Machine-learning estimates, not calculations

compound; functional; remark; interfacial work of separation [J/m2]
silicon(100) [Fd-3m] deposited on KLaTe₂(11-20) [R-3m]; surrogate r2SCAN+rVV10; -; 0.9
Pm-3m NiAl(110) on Pn-3m SiC2N4(110); surrogate r2SCAN+rVV10; this method failed a lab check: work of separation; 0.5
PtSn(10-10) [P6₃/mmc] deposited on gallium arsenide (110) [F-43m]; surrogate r2SCAN+rVV10; this method failed a lab check: work of separation; 1.4
Hf₂Te(001) [C2/m] deposited on HfMo₂(110) [Fd-3m]; surrogate r2SCAN+rVV10; -; 2.6
aluminum(100) [Fm-3m] deposited on TbMg(110) [Pm-3m]; surrogate r2SCAN+rVV10; -; 1.9
hafnium monosilicide (110) [Pnma] deposited on calcium fluoride (110) [Fm-3m]; surrogate r2SCAN+rVV10; this method failed a lab check: work of separation; 0.8
barium calcium tungstate (112) [I4/m] deposited on chromium sulfide bromide (001) [Pmmn]; surrogate r2SCAN+rVV10; -; 0.4
NbBO₄(110) [I4₁/amd] deposited on boron suboxide (10-11) [R-3m]; surrogate r2SCAN+rVV10; -; 3.3
hafnium(0001) [P6₃/mmc] deposited on sodium bismuthate (0001) [R-3]; surrogate r2SCAN+rVV10; this method failed a lab check: work of separation; 8.6
platinum manganese (001) [P4/mmm] deposited on indium(001) [I4/mmm]; surrogate r2SCAN+rVV10; -; 2.6
CaAg(111) [Cmcm] deposited on Ta₂Ni(101) [I4/mcm]; surrogate r2SCAN+rVV10; -; 2.5
lithium antimonide (111) [Fm-3m] deposited on YCuS₂(001) [Pnma]; surrogate r2SCAN+rVV10; -; 0.8
P63/mmc Pt2Si3(0001) on P4/mbm Ta3B2(110); surrogate r2SCAN+rVV10; -; 4.3
CuAu(110) [P4/mmm] deposited on PtSn₂(111) [Fm-3m]; surrogate r2SCAN+rVV10; -; 1.8
Im-3m K(110) on Fm-3m Ir(110); surrogate r2SCAN+rVV10; -; 1.5
Nb₃Te(111) [Pm-3n] deposited on chromium aluminum carbide (0001) [P6₃/mmc]; surrogate r2SCAN+rVV10; -; 4
ScPt₃(111) [Pm-3m] deposited on titanium diselenide (0001) [P-3m1]; surrogate r2SCAN+rVV10; -; 1.4
P63/mmc Ru(0001) on Fm-3m InTe(111); surrogate r2SCAN+rVV10; -; 2.1
gold(110) [Fm-3m] deposited on ruthenium(10-10) [P6₃/mmc]; surrogate r2SCAN+rVV10; -; 3.2
calcium(111) [Fm-3m] deposited on LaPb₃(100) [Pm-3m]; surrogate r2SCAN+rVV10; -; 1.6
Pm-3m HoMg(110) on Pm-3m YbIn(110); surrogate r2SCAN+rVV10; -; 2.1
tungsten carbide (10-11) [P-6m2] deposited on Pm(0001) [P6₃/mmc]; surrogate r2SCAN+rVV10; -; 3.3
indium phosphide (100) [F-43m] deposited on lithium hydride (100) [Fm-3m]; surrogate r2SCAN+rVV10; -; 0.6
TmAu(110) [Pm-3m] deposited on platinum monogermanide (001) [Pnma]; surrogate r2SCAN+rVV10; -; 2.7
RuAl(110) on B-ended AlB2(0001) (aluminium diboride structure); surrogate r2SCAN+rVV10; this method has passed no lab check, and failed one on pairs that react; 4.1
titanium trialuminide (001) [I4/mmm] deposited on ditantalum boride (101) [I4/mcm]; surrogate r2SCAN+rVV10; -; 4.2
Ca₃VN₃(010) [Cmcm] deposited on indium fluoride (0001) [R-3c]; surrogate r2SCAN+rVV10; -; 2
Im-3m Mo(100) on Pnma Cr3C2(100); surrogate r2SCAN+rVV10; -; 4.9
aluminum diboride (0001) [P6/mmm] deposited on silver(111) [Fm-3m]; surrogate r2SCAN+rVV10; -; 2.3
vanadium aluminum carbide (0001) [P6₃/mmc] deposited on tantalum disulfide (0001) [P6₃/mmc]; surrogate r2SCAN+rVV10; -; 3.2
P4/mmm CoPt(101) on Pnma TiB(001); surrogate r2SCAN+rVV10; -; 4.1
I-42d ZnCN2(100) on R-3c Ga2O3(10-11); surrogate r2SCAN+rVV10; -; 1